Neural-network predictions:

With ML-r²SCAN+U, we obtain for LiFeTaO4 in No. 166 a K_0 of 122 GPa.
Calculations on the Ge–AlP heterointerface, (001) orientation, at the in-plane lattice constant of Zn0.375Mg0.625Se with ML-HSE06 with spin–orbit coupling (remark: this method failed a lab check) yield a CBO (second layer relative to the first layer) of -0.19 eV.